These calculated values have been blurred a little, so none is exact

monoclinic ZrO2, Cl on the O site paired with Ge replacing a Zr atom by approximate HSE06 (remark: Cl_O–Ge_Zr(+5) may not be converged; the host may rearrange around Cl_O–Ge_Zr(+5); the host may rearrange around Cl_O(+3)) -> binding energy of the complex formed via Cl_O(+3) + Ge_Zr(+1) + h⁺ → Cl_O–Ge_Zr(+5) 1.11 eV